ScZrPt₂Sn₂ (R3m) | ML-r²SCAN | shear modulus G: 51 GPa
NaAlSi2O6 (C2/c) | ML-r²SCAN | shear modulus G: 92 GPa
Rh2TiTe3 (C2/m) | ML-GGA-PBEsol | shear modulus G: 34.9 GPa
Ca₂SrBiN (P4/mmm) | ML-r²SCAN | shear modulus G: 46.4 GPa
SrTlHf₂N₄ (Cm) | ML-r²SCAN | shear modulus G: 76 GPa
Cr2Sn2Se3S (Cm) | ML-r²SCAN | shear modulus G: 22.0 GPa
BaLiHoTe3 (P3121) | ML-r²SCAN | shear modulus G: 20.5 GPa
Mg₁₂Al₆Zn (Im3̄) | ML-r²SCAN | shear modulus G: 24.6 GPa